Estimates from a network trained on simulations (not first-principles results):

ML-r²SCAN gives the (010) facet of TiAs2O7 (space group P-1, No. 2) an ionization energy of 8.86 eV.
ML-r²SCAN gives the (0001) facet of MgGa2TiO6 (space group P-3m1, No. 164) an ionization energy of 7.05 eV.
ML-r²SCAN+U+rVV10 predicts that the (10-10) facet of Am2MoO6 (space group P-31m, No. 162) has an ionization energy of 5.05 eV.
ML-r²SCAN+rVV10 gives the (001) facet of EuHgP8 (space group P-1, No. 2) an ionization energy of 4.05 eV.
ML-r²SCAN gives the (12-35) facet of Rb2Ca2TeO6 (space group R-3, No. 148) an ionization energy of 3.80 eV.
ML-r²SCAN+rVV10 predicts that the (20-1) facet of AlIrI6 (space group C2/m, No. 12) has an ionization energy of 5.84 eV.
ML-r²SCAN+rVV10 gives the (010) facet of NaCr3O8 (space group Cmmm, No. 65) an ionization energy of 6.60 eV.
ML-r²SCAN+U gives the (001) facet of Mn3ZnCu3O10 (space group Pbca, No. 61) an ionization energy of 6.17 eV.
ML-r²SCAN predicts that the (10-2) facet of SrRhF5 (space group C2/c, No. 15) has an ionization energy of 6.00 eV.
ML-r²SCAN+U+rVV10 gives the (10-12) surface of PbInPuCl6 (space group P-31c) an ionization energy of 6.01 eV.
ML-r²SCAN+rVV10 predicts that the (010) facet of AgCdBeGaS4 (space group Pc, No. 7) has an ionization energy of 6.29 eV.
ML-r²SCAN+rVV10 gives the (121) surface of Rb2ZnSnS4 (space group I-4) an ionization energy of 5.21 eV.
ML-r²SCAN+rVV10 gives the (111) facet of Gd2MgZrO6 (space group P21/c, No. 14) an ionization energy of 6.27 eV.
ML-r²SCAN gives the (111) facet of Ba3GaO6 (space group P21/c, No. 14) an ionization energy of 4.52 eV.
ML-r²SCAN+rVV10 predicts that the (102) facet of ordered Mg0.5Hg0.5CaS2 (space group I-42m, No. 121) has an ionization energy of 5.60 eV.
ML-r²SCAN gives the (01-13) facet of Rb3BiPa2O9 (space group P-3m1, No. 164) an ionization energy of 5.11 eV.
ML-r²SCAN+rVV10 predicts that the (100) facet of CO5 (space group C2, No. 5) has an ionization energy of 8.31 eV.
ML-r²SCAN gives the (11-20) facet of PtSnS (space group R3, No. 146) an ionization energy of 5.21 eV.
ML-r²SCAN+rVV10 predicts that the (001) surface of SbAsO3 (space group P-1) has an ionization energy of 5.87 eV.
ML-r²SCAN gives the (100) facet of SnB2O5 (space group Amm2, No. 38) an ionization energy of 7.91 eV.
ML-r²SCAN gives the (0001) facet of NaSmSe2 (space group R-3m, No. 166) (remark: 4f levels left out) an ionization energy of 3.66 eV.
ML-r²SCAN+D4 predicts that the (001) facet of As2O5 (space group P21/m, No. 11) has an ionization energy of 9.51 eV.
ML-r²SCAN+rVV10 predicts that the (110) surface of SrZnI4 (space group Cmcm) has an ionization energy of 6.72 eV.
ML-r²SCAN+rVV10 gives the (01-13) facet of Li10Mg2Te3Se4 (space group P-3m1, No. 164) an ionization energy of 4.54 eV.